Estimated by a model fitted to DFT

bixbyite Y2O3, Al in place of one Y atom next to a Ba_Y substitution
functional: ML-predicted HSE06
remark: shallow levels aren't counted
transition level above valence band (0/-1): 1.26 eV

α-quartz SiO2 in P3221, extra Cr atom between lattice sites immediately neighbouring substitutional Fe on the Si site
functional: surrogate HSE06
remark: shallow levels aren't counted
ε(+1/0) above the valence band maximum: 3.7 eV

HfO2 in Pca21, Na on Hf's site next to Y on Hf's site
functional: ML-predicted HSE06
remark: shallow levels aren't counted
ε(+1/0) measured down from the conduction band edge: 5.48 eV

wurtzite AlN, complex of the Sc-on-Al substitution and substitutional Mg on the Al site at nearest-neighbour separation
functional: ML-HSE06
remark: shallow levels aren't counted
ε(0/-1) − E_V: 0.72 eV

tetragonal ZrO2, Ti_int, q = +2
functional: surrogate HSE06
long-range migration barrier: 1.91 eV

Si, Cd on Si moving with a neighbouring V_Si, q = +1, diamond-cubic
functional: ML-estimated r2SCAN
diffusion barrier: 1.82 eV

HfSiO4, P_O–V_O pair carrying total charge +3, zircon-type
functional: ML-estimated r2SCAN
migration energy: 2.37 eV

α-Ge, Bi occupying one Ge site next to an extra O atom between lattice sites
functional: ML-estimated HSE06
binding energy (positive if they attract) (between neutral defects): 0.01 eV

zinc-blende SiGe, one Bi atom in place of a host Ge atom and substitutional Sc on the Ge site side by side, an ordered alloy
functional: surrogate HSE06
binding energy (positive if they attract) (Bi_Ge(+1) + Sc_Ge(-1) → Bi_Ge–Sc_Ge(0)): 0.31 eV

α-GaN, nearest-neighbor pair of substitutional Zn on the Ga sublattice and a Ba atom occupying a Ga site
functional: surrogate HSE06
binding energy (positive if they attract) (between neutral defects): 1.11 eV

InGaZnO4 in P2/m, nearest-neighbor pair of the Zn vacancy and Sb at a Ga site, an ordered alloy
functional: estimated HSE06
energy gain upon Sb_Ga(+2) + v_Zn(-2) → Sb_Ga–v_Zn(0): 1.68 eV

bulk 2H-MoS2, nearest-neighbor pair of substitutional N on the S sublattice and a Mg atom occupying a Mo site
functional: surrogate HSE06
remark: shallow levels aren't counted
charge transition level (-1/-2) below the conduction band minimum: 0.59 eV